# ML estimates (not calculations)

* film of Ta2AlC on β-Ga2O3(100): ML-r²SCAN interfacial energy per unit area (γ_int) -1.2 J/m²
* film of Zr2Cu on GaN(0001): ML-r²SCAN interfacial energy per unit area (γ_int) -1.0 J/m²
* V2C on InP(001): ML-r²SCAN interfacial energy per unit area (γ_int) 0.9 J/m²
* film of AuSn on GaSb(100): ML-r²SCAN interfacial energy per unit area (γ_int) 0.5 J/m²
* CuS2 on 3C-SiC(001): ML-r²SCAN interfacial energy per unit area (γ_int) 0.4 J/m²
* film of VRh3 on CdZnTe2(110): ML-r²SCAN interfacial energy per unit area (γ_int) 1.0 J/m²
* film of PdSn on diamond(110): ML-r²SCAN interfacial energy per unit area (γ_int) 4.6 J/m²
* film of ErGa3 on AlP(110): ML-r²SCAN interfacial energy per unit area (γ_int) 0.5 J/m²
* film of Ga on ZnO(10-10): ML-r²SCAN interfacial energy per unit area (γ_int) 0.5 J/m²
* film of Nb3Au2 on β-Ga2O3(001): ML-r²SCAN interfacial energy per unit area (γ_int) -0.4 J/m²
* film of ScPd3 on Si(100), with segregated Mo: ML-r²SCAN interfacial energy per unit area (γ_int) 0.3 J/m²
* LaOs2 on GaSb(001): ML-r²SCAN interfacial energy per unit area (γ_int) -0.9 J/m²